Estimates for ideal, clean interfaces

We ran estimated r2SCAN+rVV10 on Co₂MnGe(111)/YGe₃(001) and found that its W_sep is 3.6 J/m².